cubic In7GaFe4Te16 (space group Fm-3m) by ML-optB86b-vdW => estimated band gap 0.00 eV